These calculated values have been blurred a little, so none is exact

| formula | symmetry | case | method | remark | result |
|---|---|---|---|---|---|
| BN | - | S substituting N and migrating via a N vacancy, q = +2, zinc-blende | approximate HSE06 | - | rate-limiting migration barrier (in all three dimensions) 7.26 eV |
| zinc-blende GaAs | - | diffusing Ti interstitials with charge +1, unpaired electrons: 3 | approximate r2SCAN | - | migration energy (in all three dimensions) 0.84 eV |
| SnO2 | P42/mnm | Ar atom at an interstitial site carrying total charge 0, rutile | approximate r2SCAN | - | long-range migration barrier (along [0 0 1]) 0.13 eV |
| rutile TiO2 | - | Cl interstitial in the +1 charge state | approximate HSE06 | - | long-range migration barrier (along [0 0 1]) 0.58 eV |
| ZnS | F-43m | +2 state of interstitial Mn atoms, zinc-blende, unpaired electrons: 5 | approximate HSE06 | - | hopping barrier for long-range diffusion (in all three dimensions) 0.82 eV |
| YF3 | - | Ta_int [+2], orthorhombic, unpaired electrons: 1 | approximate r2SCAN | - | diffusion barrier (along [0 1 0]) 1.1 eV |
| La2O3 | P-3m1 | B hopping via vacancies, hexagonal, on La's site, paired with a vacancy of La, charge -3 | approximate r2SCAN | - | migration enthalpy (within the (0 0 1) plane) 1.51 eV |
| AlN | - | In_Al–V_Al complex in charge state -3, wurtzite | approximate r2SCAN | - | migration energy (within the (0 0 1) plane) 2.67 eV |
| Pt | Fm-3m | vacancy-assisted Mn on Pt sites (with V_Pt), fcc | approximate r2SCAN | In r2SCAN the guest polarises the host, so that the supercell has 16 Bohr magnetons at the lowest form, and 8 at the saddle | energy barrier for diffusion (excluding formation) (in all three dimensions) 1.15 eV |
| ZnSe | F-43m | As migration by the interstitial mechanism, zinc-blende, charge -1 | approximate HSE06 | In r2SCAN, at the highest saddle, a mostly filled level lies 0.18 eV above the host's conduction edge, so with that method's gap the defect may not hold this charge there | migration enthalpy (in all three dimensions) 0.92 eV |
| GaP | F-43m | mobile interstitial F with charge -1, zinc-blende | approximate r2SCAN | - | migration enthalpy (in all three dimensions) 1.3 eV |
| SrTiO3 | I4/mcm | interstitial Hf diffusion, tetragonal, charge +4 | approximate r2SCAN | - | energy barrier for diffusion (excluding formation) (in all three dimensions) 3.13 eV |
| Al2O3 | - | diffusing Fe interstitials in the +1 charge state, θ-phase, unpaired electrons: 3 | approximate HSE06 | - | migration energy (along [0 1 0]) 0.81 eV |
| fcc Cu | - | Cu-site Si with an adjacent Cu vacancy | approximate r2SCAN | - | migration barrier (in all three dimensions) 1.2 eV |
| Si | - | 0 state of mobile interstitial C, diamond-cubic | approximate r2SCAN | - | activation energy for migration (in all three dimensions) 0.64 eV |
| MgO | Fm-3m | migration of interstitial B, rock-salt, charge +3 | approximate r2SCAN | - | energy barrier for diffusion (excluding formation) (in all three dimensions) 2.29 eV |